Learned estimates of DFT results for known or invented materials.

Calculations on Pd4MnSb in C2/m with ML-r2SCAN yield a Drude plasma frequency of 4.5 eV. With ML-r2SCAN+rVV10, we obtain for Li₃In₃Sn₅ in R3m a Drude plasma frequency of 2.3 eV.